Compound, Symmetry, Case, Functional, Remark, Result
TcFe5Ga4, Pmmm, "neutral Fe-site vacancy, at the Fe-rich extreme", ML-r2SCAN, -, formation energy 0.40 eV
δ-aluminum oxyhydroxide, Pmn21, -, ML-HSE06, -, predicted band gap 7.90 eV
Gd4Ni5Pd15, Cmmm, -, ML-r2SCAN, -, formation energy -0.49 eV per atom
HfIr3/AlGaN2(10-10) stack, -, -, ML-r2SCAN with HSE06 band edges, this method failed a lab check, electron barrier 2.04 eV
ML BiOCl on a Sn(100) electrode, -, -, ML-r2SCAN+rVV10 with HSE06 band edges, this method failed a lab check, electron barrier -0.23 eV
ZnCo2Se4, C2/c, -, ML-r2SCAN+rVV10, -, shear modulus 40.3 GPa
Ra3GaN3 (011) surface, Cmcm, -, ML-r2SCAN, -, surface energy 0.42 J/m²
Ca6Zn4Ni14Ir3Pt6, I4mm, -, ML-r2SCAN, -, shear modulus 55 GPa
Ti3Nb5V8Ni2Rh2, Cmm2, -, ML-r2SCAN, -, predicted band gap 0.00 eV
Cs2WO2F4, Ama2, -, ML-r2SCAN, -, bulk modulus 24.2 GPa
Be2NiAsO6, Fm-3m, -, ML-r2SCAN+U, -, formation energy -1.79 eV per atom
Au(001)/MgWO4(−111) (wolframite structure), -, -, ML-r2SCAN+rVV10 with HSE06 band edges, -, electron barrier 1.07 eV
Ca3NiGe3 (001) surface, C2/m, -, ML-r2SCAN, -, adsorption energy of O by r2SCAN -1.36 eV
LaAl0.75Lu0.25O3/BaSnO3 on KTaO3(001), -, -, an ML model of a dielectric-dependent hybrid+SOC, this method failed a lab check, hole barrier from the first layer into the second 0.91 eV
glassy Hf30.3Ta1.7Al1.3O66.7, -, -, ML-r2SCAN with HSE06's shift, a learned potential made the glass; this method failed a lab check, predicted Tauc gap 5.27 eV
CaPtO2, P4/mbm, -, ML-r2SCAN, -, mean linear thermal expansion at 300 K 9.1 ppm/K
RhPtAuIn, Pmmm, -, ML-r2SCAN, -, plasma frequency 4.85 eV
largely disordered HfRu on amorphous ZrO2, -, -, ML-r2SCAN, a learned potential made the glass, unrelaxed work of separation 4.33 J/m²
RbInIBrO8, P63/m, -, ML-r2SCAN, -, mean electron effective mass 0.67 electron masses
CsSmSiS4 (013) surface, P212121, from the bulk band edges, ML-HSE06, 4f levels left out, ionization potential 6.25 eV
ScPd2Ga on AlGaSb2(001), -, -, ML-r2SCAN with HSE06 band edges, this method failed a lab check, electron barrier 0.33 eV
β-In0.5Ga1.5O3/β-AlIn0.5Ga0.5O3 on β-Ga2O3(001), -, -, an ML model of a dielectric-dependent hybrid+SOC, this method failed a lab check, hole barrier from the first layer into the second 0.11 eV
GdF (100) surface, Fm-3m, -, ML-r2SCAN+rVV10, -, work function 2.72 eV
glassy GeSbTeS (atomic ratio Ge:Sb:Te:S = 11:29:52:8), -, -, ML-r2SCAN+D3, a learned potential made the glass, predicted gap without tail states 1.05 eV